{"formula": "PtTa2Se4", "sg": "#12", "xc": "ML-DFT (r2SCAN)", "remark": "without LO-TO splitting", "highest-frequency Γ mode without LO–TO splitting [cm^-1]": 260}
{"formula": "Bi6ZnSe10", "sg": "#166", "xc": "ML-r2SCAN+rVV10", "remark": "without LO-TO splitting", "highest-frequency Γ mode without LO–TO splitting [cm^-1]": 194}
{"formula": "Cu4Ga", "sg": "P-62m", "xc": "ML-DFT (r2SCAN)", "remark": "without LO-TO splitting", "highest-frequency Γ mode without LO–TO splitting [cm^-1]": 249}
{"formula": "perovskite potassium tantalum oxide", "xc": "ML-r2SCANh", "remark": "without LO-TO splitting", "highest-frequency Γ mode without LO–TO splitting [cm^-1]": 506}
{"formula": "LaAuO", "sg": "#129", "xc": "ML-DFT (r2SCAN)", "remark": "without LO-TO splitting", "highest-frequency Γ mode without LO–TO splitting [cm^-1]": 443}
{"formula": "HoGeF7", "sg": "#14", "xc": "ML-r2SCAN0", "remark": "without LO-TO splitting", "highest-frequency Γ mode without LO–TO splitting [cm^-1]": 719}
{"formula": "CaB2TeO6", "sg": "#33", "xc": "ML-DFT (r2SCAN)", "remark": "without LO-TO splitting", "highest-frequency Γ mode without LO–TO splitting [cm^-1]": 1473}
{"formula": "CaP5", "sg": "#11", "xc": "ML-DFT (r2SCAN)", "remark": "without LO-TO splitting", "highest-frequency Γ mode without LO–TO splitting [cm^-1]": 496}